Within ML-r²SCAN+U and HSE06, ZnNiHfO4 [Imma] is found to have a R (below Eg) of 0.111. Within ML-r²SCAN + SOC, C2H3FOS [Pnma, No. 62] is found to have a spin-splitting parameter α of the valence band of 0.0000 eV Å. Within ML-r²SCAN+rVV10, PdCs2I3Cl [Amm2, No. 38] is found to have a V/N of 43.5 Å³ per atom. the ZnxCd1−xSe (x = 0.375)/In0.75Al0.1875Ga0.0625As interface, pseudomorphic on In0.5625Al0.4375As(001) was studied in ML-HSE06 + SOC, where its predicted band gap of In0.75Al0.1875Ga0.0625As equals 0.77 eV. LaAgZn2 [R-3m] was studied in ML-r²SCAN, where its C11 equals 109 GPa. the H-terminated diamond(110)–ScNiSi interface was studied in ML-r²SCAN with HSE06 band edges (remark: this method failed a lab check), where its hole barrier height equals 0.56 eV. Within ML-r²SCAN + SOC, CsCuPS4 [I4/mcm] is found to have a spin-splitting parameter α of the conduction band of 0.0000 eV Å. Within ML-r²SCAN+U shifted to the HSE06 gap, HfNiLa2O6 [R3, No. 146] is found to have a n (E ∥ c, λ = 589 nm) of 2.07. Ru4CrZr3 [P4/mmm, No. 123] was studied in ML-r²SCAN, where its lightness in the CIE L*a*b* color space equals 78.8. Al3Zn7Nd2 [P2/m, No. 10] was studied in ML-r²SCAN, where its wavelength of the dip in reflectivity equals 532 nm. Hf3SiC [Cmcm, No. 63] was studied in ML-r²SCAN, where its cohesive energy per atom with spin-orbit coupling (SOC) equals 6.96 eV/atom. Within ML-r²SCAN+U and PBEsol+U, Ga4Ag3ErO12 [P2_1/m, No. 11] is found to have a wavenumber of the highest-lying longitudinal polar phonon of 695 cm-1. Within ML-r²SCAN, Ga7V3Ti6La2O33 [C2, No. 5] is found to have a V/N of 11.4 Å³ per atom. NiLa4As3 [Cmmm, No. 65] was studied in ML-r²SCAN+rVV10, where its ρλ along the worst axis equals 64 ×10⁻¹⁶ Ω m². AuCo2Ti2 [P4/mbm, No. 127] was studied in ML-r²SCAN, where its shear-wave speed cs equals 2.83 km/s. AlCu4Pt5 [P4/mmm, No. 123] was studied in ML-r²SCAN, where its C66 equals 67.1 GPa.